Approximate values: calculated results with some random noise added.

The approximate r²SCAN number for the barrier to migration along the (0 0 1) plane of migration of the Sn_Al–V_Al pair in corundum alumina (-2 charge state) (remark: 1 of the search's elastic bands or relaxations gave no result, which could hide a lower path) is about 1.8 eV.
Note on Sn migration by the interstitial mechanism in Ga2O3 (C2/m, β-phase, charge +2): energy barrier for migration along [0 1 0] with approximate r²SCAN is about 1.33 eV.
The approximate HSE functional places the 3D migration energy barrier E_m for Sb migration by the interstitial mechanism in CaF2 (Fm-3m, fluorite-type, charge +3) (remark: 4 of the search's elastic bands or relaxations gave no result, which could hide a lower path; r2SCAN's barrier changed by -0.60 eV from the smaller supercell to the larger, so it may not be converged in the cell's size) at about 1.53 eV.
Entry for migration of the Ag_Ru–V_Ru pair in Ru (ruthenium): approximate r²SCAN 3D migration energy barrier E_m = 2.5 eV.
The approximate r²SCAN functional places the 3D migration energy barrier E_m for P_i diffusion in ordered zinc blende SiGe (+1 charge state) at about 0.09 eV.
Modelling F migration by the interstitial mechanism in HfO2 (P21/c, monoclinic, charge -1) with approximate HSE, one finds that the barrier to migration along the (1 0 0) plane is 1.5 eV.
The approximate r²SCAN barrier to migration along the (0 0 1) plane for Zr_i diffusion in rhombohedral yttrium oxyfluoride (+4 charge state) (remark: In r2SCAN the search met a form with two or more host atoms on other elements' sites, 3.4 eV under the path's top; The lowest form's or the saddle's largest moves, in the smaller cell and then in HSE06, add up to over 0.8 Å, so HSE06's value is less sure) is 4.0 eV.
Result for H_i diffusion in CdTe (cadmium telluride) (-1 charge state), approximate HSE level, 3D migration energy barrier E_m: 1.0 eV.
